## NaI (110) (Fm-3m) deposited on BiVO4 (010) (C2/c)
ML-r2SCAN+rVV10 with HSE06 band edges results
valence band offset (NaI relative to BiVO4): 1.2 eV

## TiCuGe6 (R-3m)
ML-PBEsol + spin-orbit coupling results
room-temperature resistivity: 43 μΩ cm

## tetragonal Th2N2Po (I4/mmm, No. 139), (001) face
ML-r2SCAN+rVV10 results
ionization potential (IP): 5.6 eV

## amorphous Ti46Se25Si20Fe9 oxide
ML-r2SCAN+rVV10 results
remark: a learned potential made the glass
E_form: -2.6 eV per atom